Predictions of a model fitted to DFT for real and hypothetical materials (not simulated directly).

Sm$_3$YRh$_4$Se$_{12}$ (112) (Pnma, #62) (from the bulk band edges) was studied in ML-r2SCAN+rVV10 (remark: 4f levels left out), where its ionization potential equals 5.20 eV.

The (310) surface of SbSe2 (C2/m) (from the bulk band edges) was studied in ML-r2SCAN+rVV10, where its ionization potential equals 5.23 eV.

Mg$_2$Ga$_2$O$_5$ (122) (P$\bar{1}$, #2) (from the bulk band edges) was studied in ML-r2SCAN, where its ionization potential equals 6.54 eV.

Within ML-HSE06, La(CNa$_2$)F (100) (Cmcm, #63) (from the bulk band edges) is found to have an ionization potential of 2.58 eV.

The (10-1) surface of Rb4Re2O9 (C2) (from the bulk band edges) was studied in ML-r2SCAN, where its ionization potential equals 5.21 eV.

PdRe$_2$O$_8$ (021) (C2, #5) (from the bulk band edges) was studied in ML-r2SCAN, where its ionization potential equals 7.66 eV.

Rb$_6$H$_4$Se (110) (Cmcm, #63) (from the bulk band edges) was studied in ML-HSE06, where its ionization potential equals 3.60 eV.

Within ML-HSE06, Cu$_2$CrO$_5$ (10$\bar{1}$) (C2/m, #12) (from the bulk band edges) is found to have an ionization potential of 8.04 eV.

Rb$_6$HgSe$_4$ (10$\bar{1}$0) (P6$_3$mc, #186) (from the bulk band edges) was studied in ML-r2SCAN+rVV10, where its ionization potential equals 2.89 eV.

The (001) facet of CeO(BiO$_4$) (P$\bar{1}$, #2) (from the bulk band edges) was studied in ML-HSE06, where its ionization potential equals 7.93 eV.

Within ML-r2SCAN+rVV10, Lu$_3$ScS$_6$ (10$\bar{1}$4) (R3, #146) (from the bulk band edges) is found to have an ionization potential of 6.34 eV.

monoclinic yttrium oxide hydroxide (100) (from the bulk band edges) was studied in ML-r2SCAN, where its ionization potential equals 5.27 eV.